Rough figures, taken from calculations and perturbed at random.

With the approximate r²SCAN+rVV10 with HSE06 band edges functional, the E_c − E_F at the interface for a film of tetragonal Ta3B2(100) on orthorhombic Sc2S3(001) (remark: this method failed a lab check: a barrier's change between two metals on one substrate) works out to 0.11 eV.
With exchange and correlation described by approximate r²SCAN with HSE06 band edges, the E_c − E_F at the interface for Hf deposited on AlGaN2(0001) (remark: this method failed its lab check) is 1.15 eV.
If you need the E_c − E_F at the interface for a film of TiSi2(010) (Cmcm) on spinel MgIn2S4(100) (remark: this method failed a lab check: a barrier's change between two metals on one substrate), approximate r²SCAN+rVV10 with HSE06 band edges gives about 0.59 eV.
The approximate r²SCAN+rVV10 with HSE06 band edges value of the E_c − E_F at the interface for a film of orthorhombic Ti6Ge5(010) on monoclinic InTaO4(110) (remark: this method failed a lab check: a barrier's change between two metals on one substrate) is about 1.63 eV.
The approximate r²SCAN with hybrid band edges result for the conduction band offset (Ti0.9Y0.1O1.95 relative to SiGe3) of Ti0.9Y0.1O1.95 on top of SiGe3 (remark: a learned potential made the glass; this method failed its lab check) is about 0.68 eV.
The E_c − E_F at the interface obtained with approximate r²SCAN with HSE06 band edges for Hf3Rh5 on GaN(0001) (remark: this method failed its lab check) is 0.81 eV.
System: SnP3 deposited on 4H-SiC(0001) (remark: this method failed its lab check); functional: approximate r²SCAN with HSE06 band edges; E_c − E_F at the interface: about 1.08 eV.
